# Learned estimates of DFT results for possibly hypothetical materials (not first-principles results)

We ran ML-DFT (r2SCAN) on a Mn5Cu(21-31) slab (P6/mmm) and found that its vacuum work function is 4.1 eV.